Properties predicted by machine learning for materials that may not exist

Y3Au2 on AlP(110) | ML-r²SCAN with HSE06 band edges (remark: this method failed a lab check) | Schottky barrier Φ_n 0.45 eV
GaN(0001) contacted by GdSi | ML-r²SCAN with HSE06 band edges (remark: this method failed a lab check; 4f levels left out) | Schottky barrier Φ_n 0.49 eV
Si(001) contacted by YZn | ML-r²SCAN with HSE06 band edges (remark: this method failed a lab check) | Schottky barrier Φ_n 0.10 eV
ZnTe(001) contacted by ScIr2 | ML-r²SCAN with HSE06 band edges (remark: this method failed a lab check) | Schottky barrier Φ_n 1.04 eV
ZnO(0001) contacted by NbRh | ML-r²SCAN with HSE06 band edges (remark: this method failed a lab check) | Schottky barrier Φ_n -0.55 eV
TiIr on Ge(111) | ML-r²SCAN with HSE06 band edges (remark: this method failed a lab check) | Schottky barrier Φ_n 0.47 eV
4H-SiC(000-1) contacted by PdGa | ML-r²SCAN with HSE06 band edges (remark: this method failed a lab check) | Schottky barrier Φ_n 1.76 eV
6H-SiC(0001) contacted by MoIr | ML-r²SCAN with HSE06 band edges (remark: this method failed a lab check) | Schottky barrier Φ_n 1.33 eV
ScSn2 on 3C-SiC(001) | ML-r²SCAN with HSE06 band edges (remark: this method failed a lab check) | Schottky barrier Φ_n 0.24 eV
Si(111) contacted by TaAl3 | ML-r²SCAN with HSE06 band edges (remark: this method failed a lab check) | Schottky barrier Φ_n 0.52 eV
H-terminated diamond(110) contacted by HfIr3 | ML-r²SCAN with HSE06 band edges (remark: this method failed a lab check) | Schottky barrier Φ_n 4.84 eV
AlSb(001) contacted by V3B2 | ML-r²SCAN with HSE06 band edges (remark: this method failed a lab check) | Schottky barrier Φ_n 1.00 eV
Re3B on H-terminated diamond(001) | ML-r²SCAN with HSE06 band edges (remark: this method failed a lab check) | Schottky barrier Φ_n 4.91 eV
Sr5Ge3 on N-terminated diamond(110) | ML-r²SCAN with HSE06 band edges (remark: this method failed a lab check) | Schottky barrier Φ_n 2.29 eV
4H-SiC(000-1) contacted by SrVO3 | ML-r²SCAN with HSE06 band edges (remark: this method failed a lab check) | Schottky barrier Φ_n 2.53 eV
AlGaAs2(001) contacted by ZrMo2 | ML-r²SCAN with HSE06 band edges (remark: this method failed a lab check) | Schottky barrier Φ_n 0.74 eV
4H-SiC(0001) contacted by PdTe2 | ML-r²SCAN with HSE06 band edges (remark: this method failed a lab check) | Schottky barrier Φ_n 1.08 eV
ZnS(001) contacted by MoNi4 | ML-r²SCAN with HSE06 band edges (remark: this method failed a lab check) | Schottky barrier Φ_n 1.34 eV
GaAs(001) contacted by RuSb | ML-r²SCAN with HSE06 band edges (remark: this method failed a lab check) | Schottky barrier Φ_n 0.78 eV
6H-SiC(000-1) contacted by MoAl5 | ML-r²SCAN with HSE06 band edges (remark: this method failed a lab check) | Schottky barrier Φ_n 2.10 eV
AlN(0001) contacted by Zr3Ga2 | ML-r²SCAN with HSE06 band edges (remark: this method failed a lab check) | Schottky barrier Φ_n 2.29 eV
6H-SiC(000-1) contacted by HfNi2Ga | ML-r²SCAN with HSE06 band edges (remark: this method failed a lab check) | Schottky barrier Φ_n 1.17 eV
diamond(110) contacted by Ru2B3 | ML-r²SCAN with HSE06 band edges (remark: this method failed a lab check) | Schottky barrier Φ_n 4.52 eV
AlN(10-10) contacted by ScAl3 | ML-r²SCAN with HSE06 band edges (remark: this method failed a lab check) | Schottky barrier Φ_n 2.38 eV
Si(001) contacted by Y2C | ML-r²SCAN with HSE06 band edges (remark: this method failed a lab check) | Schottky barrier Φ_n 0.15 eV
BAs(001) contacted by Nb4N5 | ML-r²SCAN with HSE06 band edges (remark: this method failed a lab check) | Schottky barrier Φ_n 1.49 eV
PtGa2 on InAlAs2(001) | ML-r²SCAN with HSE06 band edges (remark: this method failed a lab check) | Schottky barrier Φ_n 0.66 eV
AlGaN2(10-10) contacted by Er | ML-r²SCAN with HSE06 band edges (remark: this method failed a lab check; 4f levels left out) | Schottky barrier Φ_n 1.54 eV
La5Si3 on CdZnTe2(001) | ML-r²SCAN with HSE06 band edges (remark: this method failed a lab check) | Schottky barrier Φ_n 0.09 eV
WB on AlP(001) | ML-r²SCAN with HSE06 band edges (remark: this method failed a lab check) | Schottky barrier Φ_n 0.74 eV
3C-SiC(001) contacted by Rh2P | ML-r²SCAN with HSE06 band edges (remark: this method failed a lab check) | Schottky barrier Φ_n 0.62 eV
Si(001) contacted by RhTe, with segregated Ge | ML-r²SCAN with HSE06 band edges (remark: this method failed a lab check) | Schottky barrier Φ_n 0.56 eV